{"formula": "rhombohedral Gd2UHfO8", "sg": "R-3m, rhombohedral", "xc": "ML-r²SCAN", "hole effective mass [mₑ]": 1.79}
{"formula": "cubic NdNiSb", "sg": "F-43m, cubic", "xc": "ML-HSE06 with spin-orbit coupling where it matters, averaged at 300 K, over all directions", "direction-averaged hole mass from HSE06 [mₑ]": 0.34}
{"formula": "tetragonal KTl(SH)2", "sg": "I4/m, tetragonal", "xc": "ML-r²SCAN", "hole effective mass [mₑ]": 0.96}
{"formula": "orthorhombic Sc2CuPS5", "sg": "Cmc21, orthorhombic", "xc": "ML-r²SCAN", "hole effective mass [mₑ]": 0.92}
{"formula": "Cs4Sb2S5", "sg": "Cm", "xc": "ML-r²SCAN+rVV10", "hole effective mass [mₑ]": 5.0}
{"formula": "monoclinic CsFrCN2", "sg": "Cm, monoclinic", "xc": "ML-r²SCAN", "hole effective mass [mₑ]": 2.56}
{"formula": "orthorhombic MgMnGeTe3", "sg": "Fdd2, orthorhombic", "xc": "ML-r²SCAN+rVV10, without spin-orbit coupling, averaged at 300 K, over all directions", "average effective mass of holes [mₑ]": 0.78}
{"formula": "hexagonal Ca3AgHf3F20", "sg": "P63/m, hexagonal", "xc": "ML-r²SCAN", "hole effective mass [mₑ]": 6.1}